Estimated by a model fitted to DFT

cubic NbRuSb(100) covered by perovskite Ti₃AlC(110) by ML-predicted r²SCAN+rVV10 (remark: this method failed a lab check: work of separation) → work of separation 3.43 J/m²
tetragonal niobium phosphide (001) covered by Td-WTe₂(001) by ML-predicted r²SCAN+rVV10 → work of separation 1.83 J/m²